Estimated by a model fitted to DFT

estimated hybrid DFT (HSE06) predicts that a pair made of F on the O site and Sb on the Ga site (FO–SbGa) in beta-Ga₂O₃ (remark: shallow levels aren't counted) has a (3+/+) thermodynamic transition level above the valence band edge of 2.64 eV.

ML-DFT (r2SCAN) predicts that Fᵢ diffusion in bcc Ta has a migration barrier of 0.8 eV.

ML-predicted hybrid DFT (HSE06) predicts that a pair made of C on the Ca site and Cl on the F site (CCa–ClF) in cubic CaF₂ has an association energy (energy cost of separating the pair) for C_{Ca}⁴⁻ + Cl_{F}⁰ + 2 e⁻ ⇌ (C_{Ca}-Cl_{F})⁶⁻ of 1.82 eV.

estimated hybrid DFT (HSE06) predicts that a pair made of Ag on the Ga site and N on the As site (AgGa–NAs) in zinc-blende GaAs [F-43m] has an association energy (energy cost of separating the pair) for Ag_{Ga}⁻ + N_{As}⁰ ⇌ (Ag_{Ga}-N_{As})⁻ of 0.53 eV.

surrogate hybrid DFT (HSE06) predicts that migration of the Te_{N}–V_{N} pair in orthorhombic Si₂N₂O (2- charge state) has a migration barrier of 4.91 eV.

surrogate hybrid DFT (HSE06) gives a pair made of Li on the B site and Mg on the B site (LiB–MgB) in hexagonal BN (remark: shallow levels aren't counted) a (0/-) thermodynamic transition level above the valence band edge of 2.24 eV.

ML-predicted hybrid DFT (HSE06) predicts that a pair made of P on the Ga site and Sn on the Ga site (PGa–SnGa) in wurtzite GaN [P6₃mc] has an association energy (energy cost of separating the pair) for Fermi energy at the valence band edge of -0.89 eV.

surrogate hybrid DFT (HSE06) gives a pair made of N at an interstitial site and Na at an interstitial site (Nᵢ–Naᵢ) in 4H-SiC (remark: shallow levels aren't counted) a (2+/+) thermodynamic transition level above the valence band edge of 0.45 eV.